compound  space group  system  theory  remark  result
ThBa2AsCl5  P-43n  -  ML-r2SCAN+rVV10  -  vibrational free energy F_vib at T = 600 K -205 meV per atom
TiLa2Ge3  R-3m  -  ML-r2SCAN  -  −ε′/ε″ (633 nm) 0.0
Ni12Cr3V3La2Sr3P13  P-1  -  ML-r2SCAN  -  RMS Fermi velocity 1.6 ×10⁵ m/s
Mn2Mg4Ba2As2Te5  C2  -  ML-r2SCAN+rVV10  -  density ρ 4.6 g/cm3
AlCuS2  I-42d  Mg_Al, in the growth that favours it most  ML-r2SCAN with HSE06 band edges  further charges may be stable  formation energy at the VBM for charge state -1 1.3 eV
MgZn2AsO6  Fm-3m  -  ML-r2SCAN  -  visible light transmittance of a 10 nm film 93 %
P4/mmm TiAl(001) on Pnma NiSi(111)  -  -  ML-r2SCAN+rVV10  -  shortest interfacial contact distance 2.4 Å
Os3RuSi4  R3  -  ML-r2SCAN  -  C33 404 GPa
HgMg3Cs4Cl12  Im-3m  -  ML-r2SCAN+rVV10  -  energy distance from the lowest conduction band to the next 3.8 eV
Ag5Pt5Sr2  Pmmm  -  ML-r2SCAN  -  R(633 nm) 59 %
C2H6N2S  P-1  -  ML-r2SCAN+rVV10  -  energy distance from the lowest conduction band to the next 0.2 eV
GaYCaSrB  C2/m  -  ML-r2SCAN+rVV10  -  imaginary part of the interband dielectric function at 3 eV 5.6
K3Pa3Al4Mo2O18  P-1  -  ML-r2SCAN  -  electron polaron binding energy Ep 297 meV
HfPt24Cr6Er  P4/mmm  -  ML-r2SCAN  4f moments left out  abs((N_↑ − N_↓)/(N_↑ + N_↓)) at EF 32 %
Ga3RbCs5F15  P-62m  -  ML-r2SCAN  -  band center of the strongest IR absorption 484 cm^-1
Pt8Ir3In9Sc9Mg16  P2_1/m  -  ML-r2SCAN  -  largest intraband plasma frequency 3.6 eV
Cd14Cl24B6Rb2  P-1  -  ML-r2SCAN+rVV10 shifted to the HSE06 gap  -  Δn at 589 nm 0.17
ordered Ga0.75Al0.25Sb  I-42m  -  ML-r2SCAN and r2SCAN+rVV10  -  index of refraction (n) 3.7
Ce4Si3  I-43d  -  ML-r2SCAN+rVV10  -  abs((N_↑ − N_↓)/(N_↑ + N_↓)) at EF 79 %
CuAl2Sn2P5  P-4  -  ML-r2SCAN+rVV10  -  T_Debye 401 K
CoNi6Ge12Ir2  R3  -  ML-r2SCAN  -  unscreened free-carrier plasma energy ħω_p 2.9 eV
NbInF8  P-1  -  ML-r2SCAN  -  predicted bandgap volume deformation potential αV -0.5 eV
FeVTa4O14  P1  -  ML-r2SCAN+U and HSE06  -  highest transverse thin-film piezoelectric coefficient e31,f 0.8 C m⁻²
Ir6Cr5Sc  Cmmm  -  ML-r2SCAN  -  total DOS at the Fermi energy calculated with SOC 0.9 per eV per atom